Machine-learning estimates, not calculations

Task: estimate the ML-HSE06 result for Se_Si–V_Si pair carrying total charge +2 in silicon.
Answer: migration barrier 1.64 eV

Q: What does ML-estimated r2SCAN give for the As interstitial carrying total charge 0 in Al2O3 (space group C2/m) (θ-phase)?
A: The migration barrier is 0.18 eV.

Q: What does estimated HSE06 give for Ge on interstitial sites in the -2 charge state in fluorite CaF2?
A: The hopping barrier for long-range diffusion is 0.96 eV.

Task: estimate the ML-estimated HSE06 result for the -3 state of La_B with a neighbouring V_B in BAs (space group F-43m) (zinc-blende).
Answer: migration barrier 3.89 eV

Q: What does ML-predicted r2SCAN give for substitutional I on the W sublattice diffusing with a W vacancy in W (space group Im-3m) (bcc)?
A: The kinetic barrier to long-range diffusion is 2.19 eV.

Q: What does ML-predicted r2SCAN give for diffusing C interstitials in charge state -2 in Si2N2O (space group Cmc21) (orthorhombic)?
A: The migration barrier is 1.26 eV.

Task: estimate the ML-r2SCAN result for Al_Ru with a neighbouring V_Ru in hcp Ru.
Answer: kinetic barrier to long-range diffusion 2.13 eV

Task: estimate the ML-estimated r2SCAN result for interstitial S in the +2 charge state in GeO2 (rutile).
Answer: migration barrier 1.47 eV

Q: What does ML-predicted r2SCAN give for Be_int in charge state 0 in CdTe (zinc-blende)?
A: The hopping barrier for long-range diffusion is 0.64 eV.

Q: What does estimated r2SCAN give for C_int carrying total charge -2 in SnO2 (space group P42/mnm) (rutile)?
A: The diffusion barrier is 1.46 eV.

Q: What does ML-predicted r2SCAN give for interstitially diffusing Cd in the 0 charge state in Hf0.5Zr0.5O2 in hafnia's polar orthorhombic form, with Hf and Zr in alternate (001) planes?
A: The energy barrier for diffusion (excluding formation) is 1.32 eV.

Task: estimate the estimated r2SCAN result for Sn atom at an interstitial site, q = +1 in GaP (space group F-43m) (zinc-blende).
Answer: migration barrier 1.02 eV

Q: What does surrogate r2SCAN give for migration of interstitial W in AlAs (space group F-43m) (zinc-blende, charge +3)?
A: The migration barrier is 1.78 eV.

Q: What does estimated HSE06 give for Ni substituting In and migrating via a In vacancy, q = +4 in bixbyite In2O3?
A: The diffusion barrier is 2.83 eV.

Task: estimate the estimated r2SCAN result for the interstitial Cr atom in charge state 0 in BN (hexagonal).
Answer: migration energy 0.34 eV

Q: What does estimated r2SCAN give for Mg(N) diffusing via V(N) in TaN (WC-type)?
A: The long-range migration barrier is 4.66 eV.

Q: What does estimated r2SCAN meta-GGA give for vanadium migration by the interstitial mechanism in WSe2 (space group P63/mmc) (bulk 2H, charge 0)?
A: The migration barrier is 1.32 eV.

Q: What does ML-estimated r2SCAN give for the +3 state of Ru_int in garnet Y3Al5O12?
A: The rate-limiting migration barrier is 1.36 eV.

Task: estimate the ML-predicted HSE06 result for interstitial Ni diffusion in ZnS (space group F-43m) (zinc-blende, charge +2).
Answer: diffusion barrier 0.78 eV

Task: estimate the estimated HSE06 result for Si_Zn with a neighbouring V_Zn, q = -2 in ZnO (space group P63mc) (wurtzite).
Answer: migration enthalpy 2.18 eV

Task: estimate the ML-estimated HSE06 result for C(i) carrying total charge -2 in MgO (space group Fm-3m) (rock-salt).
Answer: activation energy for migration 2.19 eV

Task: estimate the surrogate r2SCAN result for the -3 state of Mg_C with a neighbouring V_C in SiC (space group P63mc) (4H).
Answer: kinetic barrier to long-range diffusion 4.15 eV

Task: estimate the ML-r2SCAN result for Te migration by the vacancy mechanism in Ta (space group Im-3m) (bcc, on Ta's site, paired with a vacancy of Ta).
Answer: activation energy for migration 1.12 eV

Q: What does ML-estimated r2SCAN give for vacancy-mediated Nb_Ga (V_Ga partner) with charge -2 in Ga2O3 (space group C2/m) (β-phase)?
A: The kinetic barrier to long-range diffusion is 2.46 eV.